Machine-learning estimates for real and hypothetical materials.

the ML ZrS2/ZrSiTe interface was studied in ML-r2SCAN+rVV10, where its work of separation without relaxation equals 0.26 J m-2. the ML phosphorene/RuO2(110) interface was studied in ML-r2SCAN+rVV10, where its work of separation without relaxation equals 2.14 J m-2. the ML MoSSe (Se side down)/NbSe2 interface was studied in ML-r2SCAN+rVV10, where its work of separation without relaxation equals 0.32 J m-2. Within ML-r2SCAN+rVV10, the ML GeS/TaN(110) interface is found to have a work of separation without relaxation of 3.99 J m-2.